Machine-learning estimates, not calculations

{"formula": "monoclinic PbTi₃O₇(001)/monoclinic Ta₂O₅(110) junction", "xc": "ML-predicted r2SCAN+rVV10", "work of separation [J/m²]": 1.45}